Approximate values from a learned model for real and hypothetical materials (not simulated directly).

Calculations on the (10-11) surface of SrGa2As2O7 in R32 with ML-DFT (r2SCAN) yield a specific surface energy of 0.79 J m⁻². Calculations on CaZn3S4(201) in Cmmm with ML-r2SCAN+rVV10 yield a specific surface energy of 0.48 J m⁻². With ML-r2SCAN, quasi-harmonic to first order, we obtain for Zr3TiFe3Co in Im-3m a mean linear thermal expansion coefficient at 300 K from r2SCAN of 8.4 10⁻⁶/K. With ML-DFT (r2SCAN), we obtain for an amorphous SiO2/HfO2 stack with an oxide layer whose cations are 50% lanthanum and 50% zirconium at a combined areal density of 3.6×10¹⁴ cm⁻² (remark: a learned potential made the glass; this method failed a lab check; the HfO2 is largely crystalline) a ΔVt of -0.400 V. Calculations on La27Al4In2Pt2(111) in P4/mmm with ML-RPBE yield an E_ads(O) from RPBE of -3.03 eV. With ML-r2SCAN+rVV10, we obtain for Fr3La2Br9 in R-3c (remark: without LO-TO splitting) a highest phonon wavenumber at q = 0 (without LO–TO splitting) of 185 cm⁻¹. Calculations on Mg2Ti2GaB5 in P-3m1 with ML-DFT (r2SCAN) yield a shear modulus μ of 93 GPa. Calculations on RuW7Si8O32 in I-42m with ML-DFT (r2SCAN) yield a shear modulus μ of 124 GPa.